# Predictions of a model fitted to DFT for real and hypothetical materials (not calculations)

According to ML-DFT-r2SCAN, barium zirconium sulfide [P63/mmc] has a DOS effective mass m*_DOS (holes) of 0.99 mₑ.
At the ML-DFT-r2SCAN level, Sr3Ir2H12 [P-3m1] shows a DOS effective mass m*_DOS (holes) of 25.9 mₑ.
According to ML-r2SCAN+rVV10, C20H32CoS6O12 [P-1] has a DOS effective mass m*_DOS (holes) of 9.0 mₑ.
At the ML-DFT-r2SCAN level, Co2Sb2O5 [Pnma] shows a DOS effective mass m*_DOS (holes) of 5.5 mₑ.
At the ML-r2SCAN+rVV10 level, Rb2BaZnAs2 [Ibam] shows a DOS effective mass m*_DOS (holes) of 1.96 mₑ.
According to ML-r2SCAN+rVV10, C2H2O4·2H2O [P21/c] has a DOS effective mass m*_DOS (holes) of 12.4 mₑ.
According to ML-DFT-r2SCAN, Mg2HgH4 [Cmcm] has a DOS effective mass m*_DOS (holes) of 1.26 mₑ.
According to ML-DFT-r2SCAN, Gd2AsH3 [C2/m] has a DOS effective mass m*_DOS (holes) of 0.62 mₑ.
According to ML-DFT-r2SCAN, MgGe(AsO4)2 [C2/m] has a DOS effective mass m*_DOS (holes) of 3.05 mₑ.
At the ML-r2SCAN+rVV10 level, CsGd2Ag3Te5 [Cmcm] shows a DOS effective mass m*_DOS (holes) of 0.51 mₑ.
According to ML-r2SCAN+U, RbClO2 [Cmcm] has a DOS effective mass m*_DOS (holes) of 4.5 mₑ.
At the ML-r2SCAN+rVV10 level, Rb2NaPaSe4 [P2/m] shows a DOS effective mass m*_DOS (holes) of 2.74 mₑ.
According to ML-r2SCAN+rVV10, ScAlTe3 [Cc] has a DOS effective mass m*_DOS (holes) of 0.88 mₑ.
At the ML-DFT-r2SCAN level, K3Np3Al2F24 [C2/m] shows a DOS effective mass m*_DOS (holes) of 20.0 mₑ.
At the ML-DFT-r2SCAN level, Rb2CaPu3O12 [P-1] shows a DOS effective mass m*_DOS (holes) of 8.0 mₑ.
At the ML-DFT-r2SCAN level, Rb2PdH6 [Fm-3m] shows a DOS effective mass m*_DOS (holes) of 16.5 mₑ.
At the ML-r2SCAN+rVV10 level, Cs2MgZnP2 [P-6m2] shows a DOS effective mass m*_DOS (holes) of 1.80 mₑ.
At the ML-DFT-r2SCAN level, SrSc2Te2O8 [P21/c] shows a DOS effective mass m*_DOS (holes) of 7.7 mₑ.
According to ML-r2SCAN+rVV10, Li2Zn3SnP8 [C2/m] has a DOS effective mass m*_DOS (holes) of 1.03 mₑ.
According to ML-r2SCAN+U, La4DyCo2O11 [Pm] has a DOS effective mass m*_DOS (holes) of 2.44 mₑ.
According to ML-DFT-r2SCAN, Rh4Si2O7Te3 [I41/amd] has a DOS effective mass m*_DOS (holes) of 3.45 mₑ.
At the ML-DFT-r2SCAN level, Ba2Nb2O7 [Cmc21] shows a DOS effective mass m*_DOS (holes) of 6.7 mₑ.
At the ML-r2SCAN+rVV10 level, C17H8F3N5 [P-1] shows a DOS effective mass m*_DOS (holes) of 6.8 mₑ.
At the ML-DFT-r2SCAN level, YBiS3O12 [Amm2] shows a DOS effective mass m*_DOS (holes) of 8.8 mₑ.